Estimates, from a fitted model

For each compound: ML-estimated volume per atom V₀ [Å³]; ML-estimated volume modulus [GPa]; ML-estimated Young's modulus E [GPa]
AlKO$_4$Ru | 14.9 61 76
Bi$_2$Te$_{1.7}$Se$_{1.3}$ | 31 40.0 49
Co$_2$F$_7$Rb$_3$ | 15.8 54 67
Cs$_{7.76}$K$_{0.24}$ZrMo$_6$O$_{24}$ (space group C2/m, no. 12) | 20 27.3 35
AsBPd$_5$ | 13.7 169 150
Al$_2$BaO$_7$Pr$_2$ | 12.5 154 230
Ag$_2$F$_{10}$H$_6$O$_3$Rb$_2$Sb$_2$ | 14.0 21.7 22
LiPd2In | 15.2 112 90